WSe₂ monolayer in contact with RhTe₂
functional: ML-r²SCAN+rVV10
unrelaxed work of separation: 0.3 J/m²

WSSe monolayer (S side down) in contact with Ru(101̄1)
functional: ML-r²SCAN+rVV10
unrelaxed work of separation: 1.6 J/m²

monolayer SnSe on Al(111)
functional: ML-r²SCAN+rVV10
unrelaxed work of separation: 0.6 J/m²

BiOCl monolayer in contact with CoSi₂(111)
functional: ML-r²SCAN+rVV10
unrelaxed work of separation: 0.3 J/m²

SnO monolayer in contact with Ti₂CCl₂
functional: ML-r²SCAN+rVV10
unrelaxed work of separation: 0.2 J/m²

SnS monolayer in contact with 1T-TaS₂
functional: ML-r²SCAN+rVV10
unrelaxed work of separation: 0.4 J/m²

monolayer PbI2 on Cu3Au(111)
functional: ML-r²SCAN+rVV10
unrelaxed work of separation: 0.4 J/m²

PdSe₂ monolayer in contact with Cu₃Au(111)
functional: ML-r²SCAN+rVV10
unrelaxed work of separation: 1.5 J/m²

monolayer HfSe2 on Zr(0001)
functional: ML-r²SCAN+rVV10
unrelaxed work of separation: 2.2 J/m²

h-BN monolayer in contact with Cd(101̄0)
functional: ML-r²SCAN+rVV10
unrelaxed work of separation: 0.3 J/m²

GeS monolayer in contact with 1T-TaSe₂
functional: ML-r²SCAN+rVV10
unrelaxed work of separation: 0.3 J/m²

GaS monolayer in contact with Y(0001)
functional: ML-r²SCAN+rVV10
unrelaxed work of separation: 5.5 J/m²

WS₂ monolayer in contact with MoSi₂(110)
functional: ML-r²SCAN+rVV10
unrelaxed work of separation: 0.7 J/m²

SnSe monolayer in contact with Ir(100)
functional: ML-r²SCAN+rVV10
unrelaxed work of separation: 2.9 J/m²

monolayer MoTe2 on Mo(111)
functional: ML-r²SCAN+rVV10
unrelaxed work of separation: 1.7 J/m²

MoSi₂N₄ monolayer in contact with TiC(100)
functional: ML-r²SCAN+rVV10
unrelaxed work of separation: 0.4 J/m²